Every entry in this file is a machine-learned estimate of what the listed functional would return, not a calculated or measured result. Some random noise has been added.

With the ML-estimated HSE06 functional, the binding energy (drop in energy from two distant neutral defects to one neutral pair) for the Ga-on-Zr substitution immediately neighbouring the C-on-O substitution in zircon, ZrSiO4 works out to 2.9 eV.
We report the ML-estimated HSE06 total binding energy for a vacancy with one B and one S on neighbouring lattice sites in Ge (remark: all defects neutral) as 2.3 eV.
This section concerns an interstitial Zr atom and a substitutional Hf atom side by side in silicon, whose pair binding strength (energy by which the neutral pair lies below its separate neutral constituents) in ML-estimated HSE06 is 0.9 eV.
The value we adopt for the ML-estimated r2SCAN best-site segregation energy (interface minus semiconductor interior) of Ag3Sb on Si(111) with an extra Pt atom between lattice sites at the interface (remark: an idealized interface) is about -1.30 eV.
We consider a pair of adjacent defects in Ge comprising the vanadium interstitial and substitutional Sn on the Ge site, for which the ML-estimated HSE06 binding energy (neutral pair relative to its separate neutral parts, positive if bound) is 0.3 eV.
Method: ML-estimated r2SCAN; property: relaxed separation energy per unit area; structure: Ni(111) deposited over 6.4 atoms/nm² of Cr on HfSiO4(100) (zircon structure) (remark: not checked against measurements); value: 0.72 J/m2.
The entry for an overlayer of Mo(110) on Fe2P-type Pd2Si(10-11) with 2/3 ML of O at the buried interface (remark: this method has passed no lab check, and failed one on pairs that react) records the ML-estimated r2SCAN+rVV10 relaxed separation work (lower of the values for leaving the impurity on the film or on the substrate) as 1.6 J/m².
The ML-estimated HSE06 functional places the pair binding energy (energy of the isolated neutral defects minus that of the neutral pair) for the nearest-neighbour configuration of one vanadium atom in an interstitial position and the Ba_Ga substitutional defect in InGaZnO4 at about 3.53 eV.
Estimated segregation energy per atom (most stable interface position minus a position inside the semiconductor) for a single O interstitial at the Ir2Si/SiGe(001) interface (remark: an idealized interface) (ML-estimated r2SCAN): -0.8 eV.
According to ML-estimated r2SCAN, the segregation energy for Zn on a host lattice site where amorphous Al2Ti2O7 meets Si(001) (remark: an idealized interface; a learned potential made the glass) equals -0.1 eV.
The ML-estimated HSE06 data give the binding energy (separated minus paired, all defects neutral) for an extra Pt atom between lattice sites as a nearest neighbour of substitutional Mn on the Si site in silicon as 3.32 eV.
[ML-estimated r2SCAN] The best-site segregation energy (interface minus semiconductor interior) for one Au atom in an interstitial position at an interface site in the Y5Ge3 (Mn5Si3 type)/Si(001) stack (remark: an idealized interface) is about -4.2 eV.
Turning to Sb on the Si sublattice at the boundary between SiGe(110) and a film of V3Ge (relaxed from COD 1538974) (remark: an idealized interface), the ML-estimated r2SCAN segregation energy per dopant atom amounts to -1.2 eV.
Using ML-estimated r2SCAN, we find that the film-substrate work of separation (including relaxation, with the impurity remaining on the surface where it is more stable) for a layer of Be(0001) on a substrate of YB2(10-11) (aluminium diboride structure) with B impurities at 6.3e14 cm⁻² sandwiched between them (remark: not checked against measurements) is 2.0 J/m².
